Estimates, from a fitted model

# ML-estimated shear modulus [gigapascals]; ML-estimated mean atomic volume [Å³ per atom]; ML-estimated formation enthalpy [eV atom⁻¹]
CsSnGaS4, 11.2 30 -1.0
Eu2MgSb2, 26.8 31 -1.1
Nb10.8Ag2.2, 49.4 17.8 0.07
Li3Ti18Si3MoN13, 124 11.4 -1.4
Cd2Ge, 25.9 23 0.01
B6S, 188 8.8 -0.42
C0.1Mn2.9, 78 11.9 -0.06
MgPtF6, 29.2 12.3 -2.4
Re0.97W0.03O2, 119 10.7 -1.5
SeNbV, 62 16.6 -0.65
Ta2GeC [P6_3/mmc, hexagonal], 107 13.8 -0.55
CoCl3, 13.6 21 -0.9
Mo3N2, 151 11.0 -0.37
Hf0.7Zr0.3N0.94, 165 11.8 -2.0
LuMo2O5, 68 12.1 -2.6
Cs2Mn3(B4O7)4, 52 10.8 -2.6
AlSiMo, 123 14.3 -0.44
CuBr0.02Cl1.98, 8.2 22 -0.74
Rb3As5O14, 34.0 15.0 -1.7
Mo5S3, 70 15.8 -0.47
Fe2.85Mn0.15Sn0.75Sb0.25, 51 14.0 -0.03
Sm2BaAl2O7, 99 12.2 -3.6
Cu2FeMg, 40.0 13.6 0.00
BaK3ZrV3S12, 11.4 26 -1.3
In4(As2O7)3 [P2_1/c, monoclinic], 40.7 13.2 -1.6
Hf4.2576Zr0.7514Si2.74Al0.251 [P6_3/mcm, hexagonal], 95 18.4 -0.8
B2Gd2O7Sr, 54 12.3 -3.4
PrH [P4_2/mmc, tetragonal], 29.8 19.2 -0.56
Fe2BeO4, 82 9.6 -2.1
Al2(FeGe)3, 77 13.8 -0.22
ordered LuTa0.5Nb0.5O4, 73 11.9 -3.5
PrSeAgS, 26.1 24 -1.5